Estimates for ideal, clean interfaces

estimated r2SCAN+rVV10 run on Cu3Au-type VIr3(110) deposited on rhombohedral Sb(0001) finished: work of separation W_sep = 2.7 J m-2
estimated r2SCAN+rVV10 run on orthorhombic Pt2Ge3(100) deposited on rhombohedral InSe(0001) (remark: this method failed a lab check: work of separation) finished: work of separation W_sep = 0.8 J m-2
estimated r2SCAN+rVV10 run on cubic YNiBi(110) deposited on orthorhombic Ca3SiO(100) finished: work of separation W_sep = 1.5 J m-2
estimated r2SCAN+rVV10 run on cubic Si(100) deposited on trigonal MgO2H2(0001) finished: work of separation W_sep = 0.3 J m-2
estimated r2SCAN+rVV10 run on orthorhombic CaAg(001) deposited on cubic Laves phase PrMg2(100) finished: work of separation W_sep = 1.5 J m-2
estimated r2SCAN+rVV10 run on tetragonal CuAu(001) deposited on cubic GeTe(100) (remark: this method failed a lab check: work of separation) finished: work of separation W_sep = 1.9 J m-2
estimated r2SCAN+rVV10 run on trigonal ZrTe2(0001) deposited on tetragonal PtS(101) (remark: this method failed a lab check: work of separation) finished: work of separation W_sep = 0.4 J m-2
estimated r2SCAN+rVV10 run on body-centered cubic Mo(100) deposited on trigonal ZrS2(0001) (remark: this method failed a lab check: work of separation) finished: work of separation W_sep = 2.4 J m-2